Estimates for ideal, clean interfaces

hexagonal Mn5Ge3(10-10)/cubic SrTl(110) stack | ML-r2SCAN+rVV10 | work of separation W_sep: 1.66 J m-2
cubic MgAu(111)/rhombohedral Al2O3(0001) stack | ML-r2SCAN+rVV10 (remark: this method failed a lab check: work of separation) | work of separation W_sep: 2.55 J m-2
hexagonal Zr5Al3C(10-11)/hexagonal close-packed Lu(10-11) stack | ML-r2SCAN+rVV10 | work of separation W_sep: 3.09 J m-2
cubic Fe(110)/monoclinic BiVO4(010) stack | ML-r2SCAN+rVV10 (remark: this method failed a lab check: work of separation) | work of separation W_sep: 1.84 J m-2
hexagonal Co(0001)/orthorhombic ZrSi(010) stack | ML-r2SCAN+rVV10 | work of separation W_sep: 3.83 J m-2
hexagonal close-packed Lu(10-11)/fcc Cu(110) stack | ML-r2SCAN+rVV10 | work of separation W_sep: 3.45 J m-2
CaF2-type NiSi2(111)/cubic CsHgF3(100) stack | ML-r2SCAN+rVV10 (remark: this method failed a lab check: work of separation) | work of separation W_sep: 2.37 J m-2
rhombohedral RbSmS2(10-14)/rhombohedral RbTmS2(10-14) stack | ML-r2SCAN+rVV10 | work of separation W_sep: 0.99 J m-2
tetragonal SrAu2O4(100)/zircon GdVO4(110) stack | ML-r2SCAN+rVV10 | work of separation W_sep: 1.97 J m-2
hexagonal Re(0001)/α-Ti3AlC2(0001) stack | ML-r2SCAN+rVV10 | work of separation W_sep: 5.21 J m-2
orthorhombic MoP2(010)/hexagonal ZnO(10-10) stack | ML-r2SCAN+rVV10 (remark: this method failed a lab check: work of separation) | work of separation W_sep: 1.38 J m-2
C2/c Y2MoO6(100) on I4mm BaSrTi2O6(110) [perovskite (100)] | ML-r2SCAN+rVV10 | work of separation W_sep: 1.51 J m-2